Surrogate-model predictions

Task: estimate the ML-estimated r2SCAN+rVV10 result for a Pt(111) coating on rutile-structured IrO2(101) (remark: this method has passed no lab check, and failed one on pairs that react).
Answer: work of separation 2.15 J/m²

Q: What does ML-estimated r2SCAN+rVV10 give for the tetragonal YSi2(001)/KMgF3(100) interface (remark: this method failed a lab check: work of separation)?
A: The work of separation is 0.47 J/m².

Q: What does ML-estimated r2SCAN+rVV10 give for the tetragonal PbTiO3(100)/Cu3TaSe4(100) interface?
A: The work of separation is 0.96 J/m².

Task: estimate the ML-estimated r2SCAN+rVV10 result for K(110) on ZrO2(001) (baddeleyite structure) (remark: this method failed a lab check: a work of adhesion's change between two substrates).
Answer: work of separation 0.7 J/m²

Q: What does ML-estimated r2SCAN+rVV10 give for the CaZn2P2(0001)/trigonal Pr2O3(0001) interface?
A: The work of separation is 1.58 J/m².

Q: What does ML-estimated r2SCAN+rVV10 give for the NbO(100)/Cu2HgSiTe4(001) interface (remark: this method failed a lab check: work of separation)?
A: The work of separation is 2.78 J/m².

Q: What does ML-estimated r2SCAN+rVV10 give for the LuS(100)/TlSbTe2(11-20) interface (remark: this method failed a lab check: work of separation)?
A: The work of separation is 0.96 J/m².

Task: estimate the ML-estimated r2SCAN+rVV10 result for the W2C(010)/AlAsO4(01-12) interface (remark: this method failed a lab check: work of separation).
Answer: work of separation 2.83 J/m²

Task: estimate the ML-estimated r2SCAN+rVV10 result for P-3m1 SrZn2P2(0001) on Fm-3m LiF(100).
Answer: work of separation 0.38 J/m²

Q: What does ML-estimated r2SCAN+rVV10 give for the SrHg(100)/Cu(111) interface?
A: The work of separation is 2.07 J/m².

Q: What does ML-estimated r2SCAN+rVV10 give for the PrScO3(101)/Cu3VSe4(100) interface?
A: The work of separation is 1.19 J/m².

Q: What does ML-estimated r2SCAN+rVV10 give for the YSi(111)/TaB(111) interface?
A: The work of separation is 3.37 J/m².

Q: What does ML-estimated r2SCAN+rVV10 give for the Mo3Te4(10-11)/LiOH(001) interface (remark: this method failed a lab check: work of separation)?
A: The work of separation is 0.3 J/m².

Task: estimate the ML-estimated r2SCAN+rVV10 result for the Bi2Ru2O7(110)/MnBi(10-10) interface.
Answer: work of separation 1.71 J/m²

Q: What does ML-estimated r2SCAN+rVV10 give for Fm-3m PtIn2(111) on Pnma SnS(100) (remark: this method failed a lab check: work of separation)?
A: The work of separation is 0.7 J/m².

Task: estimate the ML-estimated r2SCAN+rVV10 result for I4/mcm Mo5Ge3(100) on Fm-3m CdO(100) (remark: this method failed a lab check: work of separation).
Answer: work of separation 2.05 J/m²

Q: What does ML-estimated r2SCAN+rVV10 give for I4/mcm Pt3Ge(112) on P63/mmc V2GaC(0001)?
A: The work of separation is 4.99 J/m².

Task: estimate the ML-estimated r2SCAN+rVV10 result for the FeSn(0001)/NdMg2(111) interface.
Answer: work of separation 2.65 J/m²

Q: What does ML-estimated r2SCAN+rVV10 give for Fm-3m ZrN(100) on Cmc21 Rb2S3(110) (remark: this method failed a lab check: work of separation)?
A: The work of separation is 0.71 J/m².

Task: estimate the ML-estimated r2SCAN+rVV10 result for the Cu2HgSiSe4(010)/Ag3PSe4(010) interface.
Answer: work of separation 0.48 J/m²

Task: estimate the ML-estimated r2SCAN+rVV10 result for a RuAl(110) coating on Ti-terminated 312 MAX-structured Ti3AlC2(0001) (remark: this method has passed no lab check, and failed one on pairs that react).
Answer: work of separation 4.9 J/m²

Task: estimate the ML-estimated r2SCAN+rVV10 result for Pnma IrSi(011) on Pnnm Pd2B(110).
Answer: work of separation 2.55 J/m²

Q: What does ML-estimated r2SCAN+rVV10 give for the CsF(100)/MgSiAs2(110) interface?
A: The work of separation is 0.53 J/m².

Q: What does ML-estimated r2SCAN+rVV10 give for Fm-3m TiN(100) on P42/mnm CoGa3(100)?
A: The work of separation is 1.57 J/m².

Q: What does ML-estimated r2SCAN+rVV10 give for the K2S(110)/monoclinic BiVO4(010) interface?
A: The work of separation is 0.74 J/m².

Q: What does ML-estimated r2SCAN+rVV10 give for the NbAu2(11-20)/Mo2GaC(0001) interface?
A: The work of separation is 4.89 J/m².

Task: estimate the ML-estimated r2SCAN+rVV10 result for Pm-3m LuPd(111) on Pm-3m Pd3Sn(111).
Answer: work of separation 2.88 J/m²

Q: What does ML-estimated r2SCAN+rVV10 give for the LaGa2(0001)/NdGa2(10-11) interface?
A: The work of separation is 2.27 J/m².

Q: What does ML-estimated r2SCAN+rVV10 give for the ZrTe5(010)/Ge(111) interface (remark: this method failed a lab check: work of separation)?
A: The work of separation is 0.62 J/m².

Q: What does ML-estimated r2SCAN+rVV10 give for the Ag2MoO4(110)/rhombohedral LaAlO3(11-20) interface?
A: The work of separation is 1.23 J/m².

Task: estimate the ML-estimated r2SCAN+rVV10 result for Fm-3m AgBr(111) on Fm-3m Be2C(111).
Answer: work of separation 0.69 J/m²

Q: What does ML-estimated r2SCAN+rVV10 give for the Nb3B4(001)/TaON(100) interface (remark: this method failed a lab check: work of separation)?
A: The work of separation is 2.72 J/m².